formula  space group  theory  cohesive energy per atom [eV atom⁻¹]
Ti<sub>5</sub>Os<sub>4</sub>Si (titanium osmium silicide)  No. 123  ML-DFT (r2SCAN)  6.78
Y-Mg-Rh-Ir compound Y<sub>3</sub>Mg<sub>3</sub>RhIr<sub>2</sub>  No. 189  ML-DFT (r2SCAN)  4.84
GeCr<sub>2</sub>O<sub>8</sub>  No. 166  ML-r2SCAN+rVV10  4.80
GeH<sub>2</sub>TeO<sub>6</sub>  No. 1  ML-r2SCAN+rVV10  4.08
RbBaScGe<sub>3</sub>O<sub>9</sub>  No. 14  ML-DFT (r2SCAN)  5.38
Hf-Mo-Tc compound Hf<sub>6</sub>MoTc<sub>2</sub>  No. 139  ML-DFT (r2SCAN)  6.56
HfW<sub>17</sub>Se<sub>36</sub> (hafnium tungsten selenide)  No. 187  ML-r2SCAN+rVV10  5.25
Fe-Co-Sn-Ru compound Fe<sub>7</sub>Co<sub>10</sub>Sn<sub>4</sub>Ru<sub>5</sub>  No. 1  ML-DFT (r2SCAN)  4.77
Ca-Au-Rh compound CaAu<sub>10</sub>Rh<sub>2</sub>  No. 69  ML-DFT (r2SCAN)  3.76
Ni<sub>2</sub>YPdGe<sub>4</sub> (nickel yttrium palladium germanide)  No. 166  ML-DFT (r2SCAN)  4.64
NaSmHf<sub>2</sub>ScRhS<sub>9</sub>  No. 51  ML-DFT (r2SCAN)  5.32
Na<sub>3</sub>LuF<sub>6</sub> (sodium lutetium fluoride)  No. 146  ML-DFT (r2SCAN)  4.81
Ru3WMo2  Ama2  ML-DFT (r2SCAN)  6.49
RaInGaS<sub>4</sub> (radium indium gallium sulfide)  No. 2  ML-DFT (r2SCAN)  3.97
BaRuSn<sub>2</sub>Ge (barium ruthenium tin germanide)  No. 107  ML-DFT (r2SCAN)  4.12
LuMgHf<sub>2</sub>O<sub>5</sub>N  No. 4  ML-DFT (r2SCAN)  7.09
CuZrO3  Pc  ML-DFT (r2SCAN)  6.12
Hf<sub>9</sub>Zr<sub>6</sub>Be<sub>6</sub>Zn<sub>6</sub>Fe<sub>2</sub>  No. 182  ML-DFT (r2SCAN)  4.73
HfTaMgSi<sub>2</sub> (hafnium tantalum magnesium silicide)  No. 12  ML-DFT (r2SCAN)  5.58
Ga<sub>2</sub>Ti<sub>2</sub>O<sub>7</sub> (gallium titanium oxide)  No. 87  ML-DFT (r2SCAN)  5.85
GdCo<sub>2</sub>Si<sub>2</sub> (gadolinium cobalt silicide)  No. 139  ML-DFT (r2SCAN)  5.33
AuIrO<sub>4</sub> (gold iridium oxide)  No. 84  ML-DFT (r2SCAN)  4.09
Zr-Cu-Ga compound ZrCu<sub>3</sub>Ga<sub>3</sub>  No. 59  ML-DFT (r2SCAN)  4.01
KScW<sub>2</sub>O<sub>8</sub> (potassium scandium tungsten oxide)  No. 10  ML-r2SCAN+rVV10  6.40
Ca-Pt-Au compound CaPt<sub>4</sub>Au<sub>2</sub>  No. 35  ML-DFT (r2SCAN)  4.96
V-Os compound V<sub>3</sub>Os  No. 129  ML-DFT (r2SCAN)  5.89
KBa2As  P-3m1  ML-DFT (r2SCAN)  2.78
La-Cu compound La<sub>5</sub>Cu<sub>3</sub>  No. 123  ML-DFT (r2SCAN)  4.01
SrZnIn<sub>2</sub>S<sub>5</sub> (strontium zinc indium sulfide)  No. 140  ML-DFT (r2SCAN)  3.63
Y<sub>4</sub>HfCN<sub>4</sub>  No. 166  ML-DFT (r2SCAN)  6.74
Li<sub>2</sub>BeBr<sub>4</sub> (lithium beryllium bromide)  No. 70  ML-DFT (r2SCAN)  3.19
Ba-Mg-Ru compound Ba<sub>7</sub>Mg<sub>4</sub>Ru<sub>2</sub>  No. 127  ML-DFT (r2SCAN)  2.50